Machine-learning estimates, not calculations

When P42/mnm V8N(100) grown on Pm-3m PrCd(100) is calculated with ML-r2SCAN+rVV10, the work of interfacial separation is 3.15 J/m².
We ran ML-r2SCAN+rVV10 on a Cu(001) coating on KTaO3(110) (remark: this method failed a lab check: a work of adhesion's change between two substrates) and found that its work of separation (WoS) is 0.93 J/m².
We ran ML-r2SCAN+rVV10 on P63/mmc Nb2GaC(0001) grown on R-3m B6P(0001) (remark: this method failed a lab check: work of separation) and found that its work of interfacial separation is 5.56 J/m².
We ran ML-r2SCAN+rVV10 on Pm-3m HfIr3(111) on Fm-3m ThN(111) and found that its work of interfacial separation is 4.41 J/m².
When Fm-3m LiI(100) grown on Fm-3m GeTe(100) is calculated with ML-r2SCAN+rVV10, the work of interfacial separation is 0.39 J/m².
When Fm-3m Pt(111) grown on I4/mcm Ta5Ge3(110) is calculated with ML-r2SCAN+rVV10, the work of interfacial separation is 5.42 J/m².
When R-3 CaPtF6(01-12) on R-3m BaSiF6(11-20) is calculated with ML-r2SCAN+rVV10, the work of interfacial separation is 0.32 J/m².
We ran ML-r2SCAN+rVV10 on P4/mmm CoPt(101) on P-1 In4Sn3O12(001) (remark: this method failed a lab check: work of separation) and found that its work of interfacial separation is 1.74 J/m².
When Fm-3m Yb(111) on R-3m YOF(0001) is calculated with ML-r2SCAN+rVV10 (remark: this method failed a lab check: work of separation), the work of interfacial separation is 0.85 J/m².
We ran ML-r2SCAN+rVV10 on Fd-3m YPt2(100) grown on Fd-3m Ti2C(100) and found that its work of interfacial separation is 3.19 J/m².
When Cmcm TiSi2(001) grown on Pm-3m KZnF3(110) is calculated with ML-r2SCAN+rVV10 (remark: this method failed a lab check: work of separation), the work of interfacial separation is 0.93 J/m².
We ran ML-r2SCAN+rVV10 on Pnma Co2Si(101) grown on P63/mmc Mg(0001) and found that its work of interfacial separation is 2.82 J/m².